Estimated by a model fitted to DFT

compound	theory	remark	result
orthorhombic RuSb$_{2}$(010)/emplectite BiCuS$_{2}$(001) junction	surrogate r2SCAN+rVV10	-	ideal work of separation (W$_{sep}$) 0.44 J m⁻²
I4/mmm MoSi2(110) on Pbcn W2C(010)	surrogate r2SCAN+rVV10	-	ideal work of separation (W$_{sep}$) 4.67 J m⁻²
Ce(001) on HfO$_{2}$(111) (baddeleyite structure)	surrogate r2SCAN+rVV10	this method failed a lab check: a work of adhesion's change between two substrates	separation work 1.82 J m⁻²
cubic LaSn$_{3}$(100)/hexagonal MoP(10$\bar{1}$0) junction	surrogate r2SCAN+rVV10	-	ideal work of separation (W$_{sep}$) 2.03 J m⁻²
pyrite-type PdSb$_{2}$(100)/β-Mg$_{2}$Si(110) junction	surrogate r2SCAN+rVV10	this method failed a lab check: work of separation	ideal work of separation (W$_{sep}$) 1.23 J m⁻²
face-centered cubic Ni(111)/hexagonal AuSn(10$\bar{1}$0) junction	surrogate r2SCAN+rVV10	-	ideal work of separation (W$_{sep}$) 2.42 J m⁻²
cubic CoSi$_{2}$(110)/monoclinic Ta$_{6}$S(10$\bar{1}$) junction	surrogate r2SCAN+rVV10	-	ideal work of separation (W$_{sep}$) 4.07 J m⁻²
face-centered cubic Pt(110)/rhombohedral TlErS$_{2}$(0001) junction	surrogate r2SCAN+rVV10	this method failed a lab check: work of separation	ideal work of separation (W$_{sep}$) 1.29 J m⁻²
cubic Fe(110)/cubic Xe(100) junction	surrogate r2SCAN+rVV10	this method failed a lab check: work of separation	ideal work of separation (W$_{sep}$) 0.25 J m⁻²
orthorhombic Sr$_{2}$Si(001)/hexagonal GaN(10$\bar{1}$0) junction	surrogate r2SCAN+rVV10	-	ideal work of separation (W$_{sep}$) 1.51 J m⁻²
Pm-3m ZrRu(111) on R-3c Ti2O3(0001)	surrogate r2SCAN+rVV10	-	ideal work of separation (W$_{sep}$) 2.61 J m⁻²
CrB-type NiB(010)/orthorhombic RuSb$_{2}$(010) junction	surrogate r2SCAN+rVV10	this method failed a lab check: work of separation	ideal work of separation (W$_{sep}$) 1.53 J m⁻²
Im-3m Na(100) on P-3m1 BaMg2Sb2(0001)	surrogate r2SCAN+rVV10	this method failed a lab check: work of separation	ideal work of separation (W$_{sep}$) 0.54 J m⁻²
tetragonal TiAl(001)/tetragonal TiAl$_{3}$(101) junction	surrogate r2SCAN+rVV10	-	ideal work of separation (W$_{sep}$) 3.79 J m⁻²
P-6m2 LiPd(10-10) on C2/c Al2Ge2O7(110)	surrogate r2SCAN+rVV10	this method failed a lab check: work of separation	ideal work of separation (W$_{sep}$) 2.01 J m⁻²
Rh(001) on CeO$_{2}$(111) (fluorite type)	surrogate r2SCAN+rVV10	this method failed a lab check: a work of adhesion's change between two substrates	separation work 1.91 J m⁻²
fluorite-type PtIn$_{2}$(111)/B2 NdHg(111) junction	surrogate r2SCAN+rVV10	-	ideal work of separation (W$_{sep}$) 2.1 J m⁻²
hexagonal Zr$_{5}$Si$_{3}$(10$\bar{1}$0)/tetragonal W$_{2}$B(211) junction	surrogate r2SCAN+rVV10	-	ideal work of separation (W$_{sep}$) 4.58 J m⁻²
P63/mmc Ti(0001) on Cmcm Ca3VN3(001)	surrogate r2SCAN+rVV10	this method failed a lab check: work of separation	ideal work of separation (W$_{sep}$) 2.6 J m⁻²
cubic YNiBi(110)/orthorhombic ZnCl$_{2}$(010) junction	surrogate r2SCAN+rVV10	-	ideal work of separation (W$_{sep}$) 1.21 J m⁻²
orthorhombic SrGa$_{2}$Te$_{4}$(110)/orthorhombic RuSb$_{2}$(010) junction	surrogate r2SCAN+rVV10	-	ideal work of separation (W$_{sep}$) 0.86 J m⁻²
P63/mmc Na3P(10-10) on R-3 CaPtF6(01-12)	surrogate r2SCAN+rVV10	-	ideal work of separation (W$_{sep}$) 1.24 J m⁻²
tetragonal Ti$_{4}$O$_{5}$(001)/D03-ordered Fe$_{3}$Al(100) junction	surrogate r2SCAN+rVV10	-	ideal work of separation (W$_{sep}$) 3.95 J m⁻²
face-centered cubic Pb(111)/hexagonal Ru$_{2}$B$_{3}$(10$\bar{1}$2) junction	surrogate r2SCAN+rVV10	-	ideal work of separation (W$_{sep}$) 2.26 J m⁻²